Surrogate-model predictions for known or invented materials.

crystal & method & interface energy [J/m²] \\
\hline
gallium arsenide (001) covered by WNi$_4$ & ML-DFT-r2SCAN & 0.91 \\
AlGaAs$_2$(001) covered by palladium monotelluride & ML-DFT-r2SCAN & 0.63 \\
InGaP$_2$(001) covered by LaRu$_2$ & ML-DFT-r2SCAN & -1.86 \\
β-Ga$_2$O$_3$(100) covered by MgPd & ML-DFT-r2SCAN & -1.73 \\
CuGa2 on AlP(001) & ML-DFT-r2SCAN & 0.80 \\
zinc oxide (000$\bar{1}$) covered by zirconium monosilicide & ML-DFT-r2SCAN & -2.31 \\
Zr2Pd on GaAs(001) & ML-DFT-r2SCAN & -0.36 \\
germanium(111) covered by nickel diantimonide & ML-DFT-r2SCAN & 0.66 \\